1. Zr3Ga5W2 in P63/mmc: ML-r2SCAN predicted band gap 0.0 eV
2. EuPdCd in Pnma, (001) surface: ML-r2SCAN work function 3.0 eV
3. triclinic Bi$_{4}$Cr$_{2}$O$_{9}$ (011) surface in P1, triclinic: ML-r2SCAN surface energy 0.7 J/m2
4. glassy Si$_{0.47}$Al$_{0.4}$B$_{0.13}$O$_{0.473}$N$_{0.841}$: ML-r2SCAN with HSE06's shift (remark: a learned potential made the glass; this method failed a lab check) predicted Tauc gap 4.8 eV
5. trigonal InTlSiF$_{6}$ (01-12) surface in P3m1, trigonal: ML-r2SCAN ionization potential 6.3 eV
6. tetragonal Mo$_{3}$Ag$_{9}$Co$_{4}$Se$_{14}$ in I-4m2, tetragonal: ML-HSE06 predicted band gap 0.4 eV
7. monoclinic InBrCl$_{4}$ in C2/c, monoclinic: ML-r2SCAN+rVV10 hole mass 6 m_e
8. TlLiMoS4 in I-4, (100) surface: ML-r2SCAN+rVV10 ionization potential 6.3 eV